Formula & Symmetry & Case & Method & Surface energy γ [J/m^2] \\
\hline
Ba2Au3Sn6 & P-62m & (0001) surface & ML-r2SCAN meta-GGA & 0.58 \\
Mg4ZnSe5 & R3m & (11-20) surface & ML-r2SCAN+rVV10 & 0.60 \\
(2 0 1)-oriented InRh$_2$La$_2$ surface & P4/mbm, tetragonal & - & ML-r2SCAN meta-GGA & 0.88 \\
Nd3HoO6 & R-3 & (2-1-16) surface & ML-r2SCAN meta-GGA & 1.23 \\
(2 1 0)-oriented CuMg$_4$Y$_5$ surface & P4/mmm, tetragonal & - & ML-r2SCAN meta-GGA & 1.12 \\
(1 0 $\bar{2}$)-oriented As$_2$Se$_5$ surface & P2$_1$/c, monoclinic & - & ML-r2SCAN meta-GGA & 0.09 \\
SrHgGe & P63mc & (10-12) surface & ML-r2SCAN meta-GGA & 0.67 \\
Al4SnC4 & P63mc & (0001) surface & ML-r2SCAN meta-GGA & 1.09 \\